A fitted model's guesses for known or invented materials (not calculations).

Crystal	Symmetry	Method	Remark	Highest phonon wavenumber at q = 0 (without LO–TO splitting) [cm⁻¹]
Zr6AsCl15	Im-3m, cubic	ML-r2SCAN+rVV10	without LO-TO splitting	349